Surrogate-model predictions

formula, space group, case, functional, result
4H-silicon carbide, #186, defect pair of a vanadium interstitial and fluorine replacing carbon, ML-estimated HSE06, pair binding energy for F_C^{+} + vanadium_i^{0} -> (F_C–vanadium_i)^{+} (energy cost of separating the pair) 1.89 eV
diamond cubic Si, Fd-3m, nearest-neighbour configuration of a single Cl atom replacing Si and an extra Li atom between lattice sites, ML-HSE06, binding energy with the Fermi level at the valence band's top -0.6 eV
α-Al2O3, -, Ni atom occupying an Al site next to a Fe atom at an interstitial site, estimated HSE06, "binding energy, neutral complex from neutral partners 4.04 eV"
o-HfO2, Pca21, one K atom in an interstitial position and Mg occupying one Hf site side by side, estimated HSE06, Fermi-level-dependent binding energy at mid-gap 1.07 eV
zinc-blende GaP, -, interstitial O atom next to the Mg-on-Ga substitution, ML-estimated HSE06, charge-neutral pair binding energy 0.29 eV
cubic BN, -, complex of Be occupying one B site and a single Ni interstitial at nearest-neighbour separation, ML-estimated HSE06, binding energy (positive if they attract) (Be_B(-1) + Ni_i(+2) → Be_B–Ni_i(+1)) 2.18 eV
HfZrO4, Pc, "interstitial Hf atom directly beside substitutional O on the Zr site, an ordered alloy", ML-estimated HSE06, fixed-charge binding energy for O_Zr(-2) + Hf_i(+2) → O_Zr–Hf_i(0) 4.94 eV
wurtzite AlN, -, Si in place of one Al atom paired with substitutional Sn on the Al sublattice, ML-HSE06, binding energy of the +2 complex -0.5 eV